Surrogate-model predictions

| crystal | symmetry | case | method | complex binding energy with E_F at the host's own trapped hole's level [eV] |
|---|---|---|---|---|
| monoclinic HfO2 | P21/c | Br on O's site next to N on O's site | estimated HSE06 | -1.49 |